ML-DFT (r2SCAN) predicts that monoclinic NbBe2Li3O6 in C2/m, monoclinic has an estimated energy band gap of 3.85 eV. ML-r2SCAN+rVV10 with HSE06 band edges predicts that cubic perovskite-type KTaO3(110) with a CuAu(101) overlayer has an electron injection barrier of -0.17 eV.